Estimates, from a fitted model

Columns: ML-estimated band-gap energy [eV]; ML-estimated enthalpy of formation [eV/atom]; ML-estimated Debye temperature Θ_D [kelvins]; ML-estimated bulk modulus [GPa]; ML-estimated modulus of rigidity [GPa]
thallium rhenium nickel sulfide Tl4Re2NiS10: 1.04, -0.40, 159, 27, 12.9
Ba1.812H2.618F0.8Br0.2: 3.25, -1.51, 253, 32, 20.0
Bi1.75Sb0.25Te3: 0.16, -0.15, 161, 36, 19.1
Te0.5Se0.5F6: 5.79, -1.86, 167, 10, 5.9
B3Ni10Br3O13: 3.21, -1.53, 394, 90, 43.4
MnS6Se2Zn: 1.96, -0.38, 219, 23, 13.0
K3Er2Br9: 4.89, -2.12, 140, 15, 7.7
Al0.97Si0.03N: 6.07, -1.64, 957, 210, 130